Learned estimates of DFT results

Compound  Symmetry  Case  Theory  Remark  Result
(01-12) N2 P1 Sr6 surface  R-3  -  ML-DFT-r2SCAN  -  surface energy 0.44 J/m2
cubic InP(100)/cubic Li2AgSb(110) heterointerface  -  -  ML-r²SCAN+rVV10 with HSE06 band edges  -  valence band offset (InP relative to Li2AgSb) -1.51 eV
Y2Ni2Ag3  Cmmm  -  ML-DFT-r2SCAN  -  incompressibility 90 GPa
bodieite (Bi2(SO4)(TeO3)2)  -  Cl_{O} center  ML-DFT-HSE06  further charges may be stable  (+1/0) donor level above the valence band 3.13 eV
amorphous HfO2-Sc2O3-In2O3 (molar ratio 82.4:11.8:5.9)  -  -  ML-r²SCAN+rVV10  a learned potential made the glass  modulus of elasticity 143 GPa
Cl1 F2 K3  Immm  -  ML-r²SCAN+rVV10  without LO-TO splitting  highest-frequency Γ mode without LO–TO splitting 251 cm⁻¹
copper zinc germanium sulfide  Pmn21  Cr_{Zn} center  ML-r²SCAN with HSE06 band edges  further charges may be stable  (+1/0) donor level above the valence band 0.44 eV
Ir1 Ti8 W2  P4/mmm  -  ML-DFT-r2SCAN  -  predicted band-gap energy 0.00 eV
Al9 Cu2 Nb1 Ru6 Y16  P63mc  -  ML-DFT-r2SCAN  -  plasma energy ħω_p 1.45 eV
Ga2 Ge1 Sn2  P4/mmm  -  ML-r²SCAN, quasi-harmonic to first order  -  r2SCAN-calculated average linear thermal expansivity at room temperature 20.8 10⁻⁶/K
(201) Ba4 Ga2 S5 Te2 surface  P4/mbm  from the bulk band edges  ML-r²SCAN+rVV10  -  ionisation energy 4.92 eV
largely disordered BeW/a-ZrO2 interface  -  -  ML-DFT-r2SCAN  a learned potential made the glass  unrelaxed W_sep 3.45 J/m2
anti-Ruddlesden–Popper Ca4Bi2O(001)/tetragonal BaO2(001) junction  -  -  ML-r²SCAN+rVV10  this method failed a lab check  work of separation per unit area 0.72 J/m2
GaAs(001)–Ta3B4 interface  -  -  ML-r²SCAN with HSE06 band edges  this method failed a lab check  n-type SBH 0.64 eV
Ge1 Ho2 Ir1  Amm2  -  ML-DFT-r2SCAN  -  incompressibility 102 GPa
Co2Ni2Rh3  C2/m  -  ML-DFT-r2SCAN  -  plasma energy ħω_p 4.88 eV
(100) calcium thiosilicate surface  P21/m  from the bulk band edges  ML-DFT-r2SCAN  -  ionisation energy 5.67 eV
Ga4 O8 Ra1 Sr1  Pccm  -  ML-DFT-r2SCAN  -  CBM effective mass 0.35 m₀
amorphous Si0.5Al0.44Y0.06O0.79N0.64  -  -  ML-r²SCAN+rVV10  a learned potential made the glass  material density 3.12 g cm⁻³
KTa2(P3O10)(PO4)2  P-1  -  ML-DFT-r2SCAN  -  enthalpy of formation -2.61 eV per atom
amorphous Si0.79Al0.16Nb0.05O0.72N0.81  -  -  ML-r²SCAN with HSE06's shift  a learned potential made the glass; this method failed a lab check  predicted Tauc band gap 3.81 eV
Li3 Mo1 O10 Ti1 Y2  C2/c  -  ML-r²SCANh  -  low-frequency dielectric constant 21.9
Sr4Si2Ni3C3  R3m  neutral Ni vacancy, Ni-rich  ML-DFT-r2SCAN  -  E_f 1.58 eV
Pb(111)/YAlO3(100) interface  -  -  ML-r²SCAN+rVV10 with HSE06 band edges  -  n-type SBH 3.14 eV